# Output of a DFT surrogate

[ML-r2SCAN with HSE06 band edges] Si (100) contacted by BaGe6, with interfacial S (remark: this method failed a lab check): n-type SBH = 0.49 eV
[ML-r2SCAN with HSE06 band edges] diamond (100) contacted by Ti2Pd3 (remark: this method failed a lab check): n-type SBH = 3.93 eV
[ML-r2SCAN with HSE06 band edges] GaN (0001) contacted by LaC2 (remark: this method failed a lab check): n-type SBH = 0.40 eV
[ML-r2SCAN with HSE06 band edges] InAlP2 (001) contacted by HfSn (remark: this method failed a lab check): n-type SBH = 1.01 eV